Neural-network predictions:

With ML-DFT (PBEsol), we obtain for Ca₂YPt₂ (Cmcm) a formation energy of -0.8 eV/atom. Calculations on the (11-2) surface of CaInN (C2/c) with ML-r2SCAN meta-GGA yield a surface energy of 0.6 J/m2. Calculations on As on the Te site in PtTe₃O₈ (Ia3̄) with ML-r2SCAN with HSE06 band edges (remark: further charges may be stable) yield a transition level above valence band (0/-1) of 1.2 eV. Calculations on the (202̄1) surface plane of SnGe₅O₁₂ (P3̄1m) with ML-r2SCAN meta-GGA yield an ionization potential of 7.8 eV. With ML-r2SCAN and HSE06, we obtain for Ba3Zn3Lu4O12 (P4mm) a static dielectric constant of 19. With ML-HSE06 + spin-orbit coupling, we obtain for the In₀.₁₈₇₅Ga₀.₈₁₂₅As₀.₆₈₇₅Sb₀.₃₁₂₅/AlAs heterojunction, (001) orientation, at the in-plane lattice constant of GaAs (remark: this method failed a lab check) a hole barrier from the first layer into the second of 1.2 eV. Calculations on GdSi on 3C-SiC(110) with ML-r2SCAN with HSE06 band edges (remark: this method failed a lab check; 4f levels left out) yield an electron barrier of 0.6 eV. Calculations on glassy SiBOxNy (Si:B = 50:50, O:N = 88:12) with ML-r2SCAN with HSE06's shift (remark: a learned potential made the glass; this method failed a lab check) yield an estimated Tauc gap of 6.1 eV. With ML-r2SCAN+rVV10 with HSE06 band edges, we obtain for the K self-interstitial in KBe₄P₃ (P4/mmm) (defect formation energy minimized over growth conditions) (remark: further charges may be stable) a formation energy with Fermi level in mid gap of 3.2 eV. With ML-r2SCAN+rVV10, we obtain for ordered ZnSe₀.₈S₀.₂ (R3m) (300 K) an isotopically pure lattice thermal conductivity of 16 W/(m K). With ML-r2SCAN meta-GGA, we obtain for an YZr gate electrode on a-SiO₂ (remark: a learned potential made the glass) a unrelaxed work of separation of 3.0 J/m². Calculations on CsZr3ON3 (Pmn21) with ML-r2SCAN meta-GGA yield a plasma frequency of 3.0 eV. Calculations on Mg2HgS3 (I-42d) with ML-r2SCAN meta-GGA yield an electronic permittivity of 4.9. With ML-r2SCAN+rVV10 with HSE06 band edges, we obtain for Ag₂SO₄(111) with a RuO₂(100) overlayer (remark: this method failed a lab check) an electron barrier of 1.8 eV. Calculations on Re(0001) on BeO(10−10) (wurtzite structure) with ML-r2SCAN+rVV10 (remark: this method failed a lab check) yield a work of separation of 0.9 J/m². With ML-r2SCAN meta-GGA, we obtain for TiNiC₂ (Amm2) a resistivity at 300 K of 45 μΩ cm. Calculations on AgYTe₂(001) with a PtSn(101̄0) overlayer with ML-r2SCAN+rVV10 with HSE06 band edges (remark: this method failed a lab check) yield an electron barrier of 0.7 eV. Calculations on InGaP₂(112) [zincblende (110)]/InF₃(011̄2) with ML-r2SCAN+rVV10 (remark: this method failed a lab check) yield a work of separation of 0.9 J/m². Calculations on LiCa2Cl5 (P-1) with ML-r2SCAN+rVV10 yield an estimated band gap of 6.0 eV. With ML-r2SCAN meta-GGA, we obtain for Hf₄Sc₇Ta₅Sn₇Au₇ (Pm) a plasma frequency of 2.0 eV. With ML-r2SCAN+rVV10 with HSE06 band edges, we obtain for Cu₂CdGeTe₄(001) with a TiIr₃(100) overlayer (remark: this method failed a lab check) an electron barrier of 0.4 eV. Calculations on Ra4SbRu4S3O24 (P312) with ML-r2SCAN meta-GGA yield a hole mass of 10 m_e. With ML-r2SCAN with hybrid band edges, we obtain for the a-Ta₀.₉Ca₀.₁O₂.₃₅/GaN heterojunction (remark: a learned potential made the glass; this method failed a lab check) an electron barrier of 1.4 eV. With ML-r2SCAN+rVV10, we obtain for CdZnTeSe (I2₁2₁2₁) an electron effective mass of 0.11 m_e. Calculations on Sc₁₄Cu₂Ni₇Pd₅ (P31m) with ML-r2SCAN meta-GGA yield a bulk modulus of 109 GPa. Calculations on amorphous Al72Si18Sr5Sc5 oxide with ML-r2SCAN meta-GGA (remark: a learned potential made the glass) yield a formation energy of -3.1 eV/atom. With ML-r2SCAN meta-GGA, we obtain for the (010) surface of KCuZrS3 (Cmcm) an ionization potential of 2.1 eV. Calculations on La₂Pt₅Zn₅ (Pmmm) with ML-r2SCAN meta-GGA yield a shear modulus of 54 GPa. With ML-r2SCAN meta-GGA, we obtain for a-SiO₂/(Li,W)Ox/a-HfO₂ (Li:W = 75:25 in the interlayer) (remark: a learned potential made the glass; this method failed a lab check; the HfO2 is largely crystalline) a threshold shift of -0.80 V. With ML-r2SCAN+D3, we obtain for amorphous Ge34Si12Ga14Se40 (remark: a learned potential made the glass) an estimated gap without tail states of 1.5 eV. With ML-r2SCAN meta-GGA, we obtain for amorphous Mg64Sb26Ta10 oxynitride with 20% N (remark: a learned potential made the glass) an estimated gap with tail states of 2.6 eV. With ML-r2SCAN with HSE06 band edges, we obtain for Cl on the S site in Sr₂YMnS₅ (P1̄) (remark: further charges may be stable) a transition level above valence band (+1/0) of 1.3 eV.